Compound	Functional	Remark	Formation energy [eV/atom]
non-crystalline (Al$_2$O$_3$)$_{0.282}$(SnO$_2$)$_{0.352}$(In$_2$O$_3$)$_{0.127}$(ZnO)$_{0.239}$	ML-r²SCAN+rVV10	a learned potential made the glass	-2.29